Surrogate-model predictions

Within ML-estimated r2SCAN+rVV10, Pt(001) on B-ended Mo2B(001) (CuAl2 structure) (remark: this method has passed no lab check, and failed one on pairs that react) is found to have a work of separation of 4.97 J/m^2.
Within ML-estimated r2SCAN+rVV10, Nb₅N₆(101̄2) [P6₃/mcm] on a CaF₂(111) [Fm3̄m] substrate (remark: this method failed a lab check: work of separation) is found to have a work of separation of 0.93 J/m^2.
Pd₃Sn(110) [Pm3̄m] on a K₂Se(110) [Fm3̄m] substrate was studied in ML-estimated r2SCAN+rVV10 (remark: this method failed a lab check: work of separation), where its work of separation equals 1.3 J/m^2.
Within ML-estimated r2SCAN+rVV10, Co(0001) on B-ended VB2(0001) (aluminium diboride structure) (remark: this method has passed no lab check, and failed one on pairs that react) is found to have a work of separation of 4.88 J/m^2.